{"compound": "tetragonal Pt₇Ni₁₇Cu₃₇Sc₄", "space_group": "I4/mmm", "method": "ML-r2SCAN meta-GGA", "reflectance (450 nm) [%]": 56.7}
{"compound": "tetragonal PtRhSrGe₂", "space_group": "P4/nmm", "method": "ML-r2SCAN meta-GGA", "reflectance (450 nm) [%]": 48.7}